1. InVO<sub>4</sub>(100) (space group I4<sub>1</sub>/amd): ML-r2SCAN meta-GGA IP 8.08 eV
2. LiBrO<sub>3</sub>(11-2) (space group P2<sub>1</sub>): ML-r²SCAN+rVV10 IP 7.40 eV
3. LiSrSb(100) (space group F-43m): ML-r²SCAN+rVV10 IP 3.50 eV
4. Rb<sub>2</sub>Pb<sub>2</sub>S<sub>3</sub>(20-1) (space group C2/c): ML-r²SCAN+rVV10 IP 3.73 eV
5. TlSbSe<sub>2</sub>(0001) (space group R-3m): ML-r2SCAN meta-GGA IP 3.83 eV
6. Li<sub>5</sub>Ag<sub>10</sub>Sb<sub>3</sub>Se<sub>12</sub>(120) (space group Pbcm): ML-r²SCAN+rVV10 IP 5.06 eV
7. LiYO<sub>2</sub>(OH)<sub>2</sub>(20-3) (space group C2/m): ML-r²SCAN+rVV10 IP 5.31 eV
8. Mn<sub>4</sub>O(PO<sub>4</sub>)<sub>2</sub>(001) (space group P2<sub>1</sub>/c): ML-r²SCAN+U IP 5.65 eV
9. TcI<sub>2</sub>(0001) (space group P6<sub>3</sub>/mmc): ML-r²SCAN+D4 IP 5.01 eV
10. Sr<sub>2</sub>Pt<sub>2</sub>Se<sub>3</sub>O<sub>3</sub>(11-3) (space group P2<sub>1</sub>/c): ML-r2SCAN meta-GGA IP 4.79 eV
11. Sm<sub>3</sub>GaO<sub>6</sub>(110) (space group Cmc2<sub>1</sub>): ML-r2SCAN meta-GGA (remark: 4f levels left out) IP 5.35 eV
12. Tl<sub>2</sub>NiHfO<sub>6</sub>(0001) (space group R3): ML-r²SCAN+U IP 6.17 eV
13. Sr<sub>4</sub>Nb<sub>2</sub>O<sub>9</sub>(12-30) (space group P6<sub>3</sub>/m): ML-r²SCAN+U IP 5.01 eV
14. Ag2SnTe2S (space group Cmc21), (100) surface: ML-r2SCAN meta-GGA IP 5.19 eV
15. V<sub>2</sub>Sb<sub>24</sub>O<sub>41</sub>(311) (space group P222): ML-r2SCAN meta-GGA IP 5.46 eV
16. C<sub>7</sub>H<sub>8</sub>O<sub>2</sub>S(011) (space group P-1): ML-r²SCAN+rVV10 IP 5.52 eV
17. KCaSb(110) (space group P4/nmm): ML-r2SCAN meta-GGA IP 3.33 eV
18. ZrSb<sub>2</sub>O<sub>6</sub>F<sub>2</sub>(0001) (space group P-3m1): ML-r2SCAN meta-GGA IP 9.21 eV
19. C<sub>12</sub>H<sub>16</sub>N<sub>2</sub>O(110) (space group P-1): ML-r²SCAN+rVV10 IP 5.19 eV
20. BiCl(010) (space group Cmcm): ML-r²SCAN+rVV10 IP 5.58 eV
21. Ce<sub>2</sub>CoSe<sub>4</sub>(103) (space group P2<sub>1</sub>): ML-r2SCAN meta-GGA IP 4.59 eV
22. TiSnO<sub>3</sub>(0001) (space group P6<sub>3</sub>22): ML-r²SCAN+rVV10 IP 5.05 eV
23. CaMg40Hg7N32 (space group Imm2), (010) surface: ML-r2SCAN meta-GGA IP 3.84 eV
24. Ba2PdSe (space group R-3m), (0001) surface: ML-r²SCAN+rVV10 IP 3.95 eV